Formula	Functional	Remark	Predicted Tauc bandgap E_g [eV]
amorphous Ti49Sn26Cr25 oxide	ML-r2SCAN with HSE06's shift	a learned potential made the glass; this method failed a lab check	3.68
amorphous Al31Ta40Se29	ML-r2SCAN with HSE06's shift	a learned potential made the glass; this method failed a lab check	2.45
amorphous Ni47Si41W12 oxide	ML-r2SCAN with HSE06's shift	a learned potential made the glass; this method failed a lab check	4.53
amorphous Hf51Co27Al22 oxynitride with 23% N	ML-r2SCAN with HSE06's shift	a learned potential made the glass; this method failed a lab check	3.67
amorphous Ge35As9Ga10Te46	ML-r2SCAN with HSE06's shift	a learned potential made the glass; this method failed a lab check	0.50
amorphous W67Cu25B8 oxynitride with 27% N	ML-r2SCAN with HSE06's shift	a learned potential made the glass; this method failed a lab check	3.24
amorphous Sn44Te56	ML-r2SCAN with HSE06's shift	a learned potential made the glass; this method failed a lab check	0.47
amorphous Si72B28 oxynitride with 28% N	ML-r2SCAN with HSE06's shift	a learned potential made the glass; this method failed a lab check	5.54
amorphous 56Na2O–29Ga2O3–15Y2O3 (mol%)	ML-r2SCAN with HSE06's shift	a learned potential made the glass; this method failed a lab check	3.77
amorphous Sc0.72Nb0.28O0.425N0.903	ML-r2SCAN with HSE06's shift	a learned potential made the glass; this method failed a lab check	2.93
amorphous Hf0.8Al0.2O0.95N0.633	ML-r2SCAN with HSE06's shift	a learned potential made the glass; this method failed a lab check	3.55
amorphous Ge25In12Te63	ML-r2SCAN with HSE06's shift	a learned potential made the glass; this method failed a lab check	0.55
amorphous 81.8B2O3–18.2MgO (mol%)	ML-r2SCAN with HSE06's shift	a learned potential made the glass; this method failed a lab check	7.65
amorphous 78WO3–22La2O3 (mol%)	ML-r2SCAN with HSE06's shift	a learned potential made the glass; this method failed a lab check	4.40
amorphous Si0.57Al0.43O0.837N0.632	ML-r2SCAN with HSE06's shift	a learned potential made the glass; this method failed a lab check	5.21
amorphous Sr59Si32B9 oxide	ML-r2SCAN with HSE06's shift	a learned potential made the glass; this method failed a lab check	5.47
amorphous 51.5Na2O–31.8SiO2–16.7ZrO2 (mol%)	ML-r2SCAN with HSE06's shift	a learned potential made the glass; this method failed a lab check	4.75
amorphous 27.4B2O3–39.5CaO–33.1MgO (mol%)	ML-r2SCAN with HSE06's shift	a learned potential made the glass; this method failed a lab check	6.12
amorphous Al44N36Hf20 oxide	ML-r2SCAN with HSE06's shift	a learned potential made the glass; this method failed a lab check	4.47
amorphous 43.9Al2O3–37.4HfO2–18.7In2O3 (mol%)	ML-r2SCAN with HSE06's shift	a learned potential made the glass; this method failed a lab check	4.32
amorphous 39.8HfO2–25.4ZrO2–24.3MgO–10.5La2O3 (mol%)	ML-r2SCAN with HSE06's shift	a learned potential made the glass; this method failed a lab check	5.41
amorphous Y43Cr37Si20 oxide	ML-r2SCAN with HSE06's shift	a learned potential made the glass; this method failed a lab check	3.97
amorphous 88SnO2–4.7In2O3–7.3WO3 (mol%)	ML-r2SCAN with HSE06's shift	a learned potential made the glass; this method failed a lab check	2.62
amorphous Hf51Sn41Ta8 oxide	ML-r2SCAN with HSE06's shift	a learned potential made the glass; this method failed a lab check	3.99